Estimated by a model fitted to DFT

A Fᵢ-Vac_O pair in magnesia (MgO) (space group Fm3̄m, No. 225) was studied in ML-estimated hybrid DFT (HSE06) (remark: shallow levels aren't counted), where its trap level Et − Ev (1+/0) equals 3.74 eV.
A Nb_Si-Ga_Si pair in sinoite (disilicon dinitride oxide) was studied in ML-predicted hybrid DFT (HSE06) (remark: shallow levels aren't counted), where its trap depth Ec − Et (0/1-) equals 2.54 eV.
An Y_Al-Sr_Al pair in θ-aluminum oxide (space group C2/m, No. 12) was studied in ML-predicted hybrid DFT (HSE06), where its binding energy of the complex for (Sr_Al-Y_Al)′ from Sr_Al′ + Y_Al× (energy released on pairing) equals 0.09 eV.
Within ML-predicted hybrid DFT (HSE06), a Cuᵢ-W_Hf pair in monoclinic hafnia is found to have a binding energy of the complex for (W_Hf-Cuᵢ)•••• from W_Hf•• + Cuᵢ•• (energy released on pairing) of -0.71 eV.
Ge migration by the interstitial mechanism in ZnSe (space group F-43m) (zinc-blende, charge +4) was studied in ML-predicted DFT (r2SCAN), where its migration barrier equals 1.61 eV.
Within ML-predicted hybrid DFT (HSE06), a Nᵢ-La_Ga pair in zincblende gallium(III) phosphide is found to have a binding energy of the complex for (La_Ga-Nᵢ)• from La_Ga× + Nᵢ• (energy released on pairing) of 0.42 eV.
A Cᵢ-C_N pair in wurtzite aluminum nitride (space group P6₃mc, No. 186) was studied in ML-predicted hybrid DFT (HSE06) (remark: shallow levels aren't counted), where its trap depth Ec − Et (1+/0) equals 2.6 eV.
A Niᵢ-Fᵢ pair in cubic boron nitride was studied in ML-hybrid DFT (HSE06), where its binding energy of the complex for (Fᵢ-Niᵢ)× from Fᵢ′ + Niᵢ• (energy released on pairing) equals 1.55 eV.
A Beᵢ-Y_Mo pair in molybdenite (molybdenum disulphide) (space group P6₃/mmc, No. 194) was studied in ML-predicted hybrid DFT (HSE06), where its binding energy of the complex for (Y_Mo-Beᵢ)× from Y_Mo′′ + Beᵢ•• (energy released on pairing) equals 2.02 eV.
B on C's site next to interstitial Cr in 3C-SiC (space group F-43m) was studied in ML-hybrid DFT (HSE06), where its binding energy of the complex for neutral pair from neutral constituents (energy released on pairing) equals 2.58 eV.
Diffusion of the Si_Zn-Vac_Zn complex in zincblende zinc telluride (space group F4̄3m, No. 216) (doubly negative) was studied in estimated DFT (r2SCAN), where its migration barrier equals 1.54 eV.
Within ML-hybrid DFT (HSE06), a Siᵢ-Pt_Si pair in diamond cubic silicon (space group Fd3̄m, No. 227) (remark: shallow levels aren't counted) is found to have a trap level Et − Ev (2+/1+) of 0.23 eV.